# Properties predicted by machine learning for known or invented materials

| Crystal | Space group | Method | Remark | Result |
|---|---|---|---|---|
| (310) FeNi surface | C2/m | ML-DFT-r2SCAN | - | surface energy σ 2.28 J/m2 |
| amorphous Hf0.7Ge0.3O2 on top of 3C-SiC | - | ML-r²SCAN with hybrid band edges | a learned potential made the glass; this method failed a lab check | ΔEc (insulator relative to the semiconductor) 1.98 eV |
| Rh in Cu at 550 K | - | ML-DFT-r2SCAN | - | Gibbs free energy of grain boundary segregation -0.13 eV |
| CaCu6Si6 | Immm | ML-DFT-r2SCAN | - | predicted band gap 0.00 eV |